Estimates, from a fitted model

ML-estimated formation enthalpy [eV/atom]:
ErFe2SCl5 = -1.60
Ca(OH)$_{2}$·H$_{2}$O (space group Pmc2$_{1}$, #26) = -1.68
NaTbF$_{4}$ (space group P$\bar{6}$, #174) = -3.99
BIr = -0.23
Te3O8 = -1.02
WSn2 = 0.10
AlCuF5 = -3.02
CeCu4Al8 = -0.32